Estimated by a model fitted to DFT

ML-estimated r2SCAN+rVV10 run on hexagonal Zr5Al3C (10-11) on a tetragonal CuAl2 (211) substrate finished: work of separation per unit area = 3.41 J m-2
ML-estimated r2SCAN+rVV10 run on La (111) on an ε-TaN-structured TaN (11−20) substrate (remark: this method has passed no lab check, and failed one on pairs that react) finished: interface separation energy = 2.84 J m-2
ML-estimated r2SCAN+rVV10 run on C2/c Ta6S(10-1) on R-3m B6P(10-11) (remark: this method failed a lab check: work of separation) finished: work of separation per unit area = 4.1 J m-2
ML-estimated r2SCAN+rVV10 run on hexagonal Ru (10-10) on a cubic ZnSe (100) substrate (remark: this method failed a lab check: work of separation) finished: work of separation per unit area = 2.24 J m-2